Machine-learning estimates, not calculations

When the Ba(Hf)–O(i) center in monoclinic HfO2 is calculated with ML-predicted HSE (remark: shallow levels aren't counted), the (0/+1) CTL above the VBM is 0.84 eV. When the Nb(Cd)–Fe(i) center in CdTe is calculated with ML-estimated HSE (remark: shallow levels aren't counted), the (0/+1) CTL above the VBM is 1.31 eV. When the Ge(B)–Vac(N) center in h-BN in P63/mmc is calculated with ML-predicted HSE (remark: shallow levels aren't counted), the (0/+1) CTL above the VBM is 1.85 eV. We ran ML-HSE on Cd on Ga's site next to interstitial Fe in beta-Ga2O3 in C2/m (remark: shallow levels aren't counted) and found that its (−1/0) CTL above the VBM is 4.1 eV. When the Ti(Be)–Cr(i) center in wurtzite BeO in P63mc is calculated with surrogate HSE (remark: shallow levels aren't counted), the (+4/+5) CTL above the VBM is 1.06 eV. When the Sr(Si)–Be(i) center in zircon-type HfSiO4 is calculated with surrogate HSE (remark: shallow levels aren't counted), the (+2/+3) CTL above the VBM is 0.17 eV. When the N(O)–O(i) center in alpha-quartz SiO2 is calculated with estimated HSE (remark: shallow levels aren't counted), the (−3/−1) CTL above the VBM is 6.1 eV. We ran ML-predicted HSE on the Ge(Al)–P(N) center in AlN (remark: shallow levels aren't counted) and found that its (−1/+1) CTL above the VBM is 4.58 eV.